Machine-learning estimates for materials that may not exist

## cubic BaIr4Bi12 [Im-3, No. 204], (1 1 1) facet
ML-DFT-r2SCAN results
vacuum work function: 4.0 eV

## tetragonal Fe4Co4B [I4/mmm, No. 139], (3 0 1) facet
ML-DFT-PBEsol results
vacuum work function: 4.8 eV

## Mo2OsN [P63/mmc], (10-11) surface
ML-DFT-r2SCAN results
vacuum work function: 4.7 eV

## TmRh3C [Pm-3m], (111) surface
ML-DFT-r2SCAN results
vacuum work function: 4.6 eV